Q: What does ML-r²SCAN give for the (10-11) surface of Y2RhSi3 (P6/mmm)?
A: The surface energy is 1.55 J m-2.

Q: What does ML-r²SCAN give for the (11-22) facet of trigonal NaLaP2S6 (P-31c)?
A: The surface energy is 0.23 J m-2.

Q: What does ML-GGA-PBEsol give for the (0001) facet of hexagonal TbCPb (P63mc)?
A: The surface energy is 0.39 J m-2.

Task: estimate the ML-r²SCAN result for the (0001) facet of rhombohedral Pd6Ag2BP (R-3).
Answer: surface energy 1.17 J m-2

Task: estimate the ML-r²SCAN result for the (100) facet of cubic Ba3HgAl2O5Te (P213).
Answer: surface energy 0.73 J m-2

Task: estimate the ML-r²SCAN result for the (110) facet of orthorhombic ScNi intermetallic (Cmcm).
Answer: surface energy 1.64 J m-2

Task: estimate the ML-r²SCAN result for the (130) facet of orthorhombic rubidium erbium zinc selenide (RbErZnSe3) (Cmcm).
Answer: surface energy 0.36 J m-2

Q: What does ML-r²SCAN give for the (100) surface of Y7InV8O32 (I-4)?
A: The surface energy is 0.89 J m-2.

Task: estimate the ML-r²SCAN result for the (100) facet of cubic Y12Co6Cu intermetallic (F-43m).
Answer: surface energy 1.12 J m-2

Q: What does ML-r²SCAN give for the (331) surface of GdYAl4 (F-43m)?
A: The surface energy is 1.41 J m-2.

Task: estimate the ML-r²SCAN result for the (230) surface of Pd2InSb (Pmn21).
Answer: surface energy 0.92 J m-2

Q: What does ML-r2SCAN+rVV10 give for the (101) facet of chalcopyrite AgAlTe2?
A: The surface energy is 0.45 J m-2.

Task: estimate the ML-GGA-PBEsol result for the (101) facet of orthorhombic LaSmNiCu2 intermetallic (Cmcm).
Answer: surface energy 1.09 J m-2

Task: estimate the ML-r²SCAN result for the (110) facet of orthorhombic La2Ag3Al intermetallic (Fmmm).
Answer: surface energy 0.93 J m-2

Q: What does ML-r²SCAN give for the (112) facet of tetragonal barium zinc bismuth phosphide (Ba6ZnBi4P2) (I4/mcm)?
A: The surface energy is 0.46 J m-2.

Q: What does ML-r²SCAN give for the (201) surface of Y6Zn6Sn2Bi (P4/mbm)?
A: The surface energy is 1.12 J m-2.

Q: What does ML-r²SCAN give for the (10-11) surface of CaRh6SiSb3 (P-6m2)?
A: The surface energy is 1.43 J m-2.

Task: estimate the ML-r2SCAN+rVV10 result for the (10-11) facet of hexagonal KPd2 intermetallic (P6/mmm).
Answer: surface energy 0.83 J m-2

Task: estimate the ML-r²SCAN result for the (0001) surface of K2Ca2Si2O7 (P63/mmc).
Answer: surface energy 0.90 J m-2

Task: estimate the ML-r²SCAN result for the (301) facet of tetragonal strontium aluminum telluride (SrAl2Te4) (I-4).
Answer: surface energy 0.36 J m-2

Task: estimate the ML-r2SCAN+rVV10 result for the (110) facet of tetragonal LiEuPS4 (I41/acd).
Answer: surface energy 0.45 J m-2

Q: What does ML-r²SCAN give for the (12-1) facet of monoclinic scandium indium gallium oxide (ScInGa2O6) (P21/m)?
A: The surface energy is 1.10 J m-2.

Task: estimate the ML-r²SCAN result for the (151) surface of Ti8Nb4SiIr2C6 (Cmmm).
Answer: surface energy 2.34 J m-2

Task: estimate the ML-r²SCAN result for the (100) facet of orthorhombic Sr3La3RhPd2 intermetallic (Pnma).
Answer: surface energy 0.59 J m-2

Q: What does ML-r2SCAN+rVV10 give for the (210) facet of orthorhombic zinc titanium barium nitride (ZnTi2BaN4) (Pmn21)?
A: The surface energy is 1.36 J m-2.

Task: estimate the ML-r²SCAN result for the (111) facet of cubic calcium lead sulfide (CaPb3S4) (Pm-3m).
Answer: surface energy 0.39 J m-2

Task: estimate the ML-r²SCAN result for the (211) surface of Ga2In3Al3 (I4cm).
Answer: surface energy 0.52 J m-2

Q: What does ML-r²SCAN give for the (130) surface of Be3B9Mo4Pd8 (Imm2)?
A: The surface energy is 2.12 J m-2.

Q: What does ML-r²SCAN give for the (102) facet of tetragonal barium bismuth telluride (Ba4Bi2Te) (I-42d)?
A: The surface energy is 0.51 J m-2.

Task: estimate the ML-r²SCAN result for the (10-1) surface of SiAs2Se (P-1).
Answer: surface energy 0.11 J m-2

Task: estimate the ML-r²SCAN result for the (11-24) surface of HfBeSi (P63/mmc).
Answer: surface energy 2.24 J m-2

Task: estimate the ML-r2SCAN+rVV10 result for the (111) facet of triclinic C4H10CaN2O5 (P-1).
Answer: surface energy 0.31 J m-2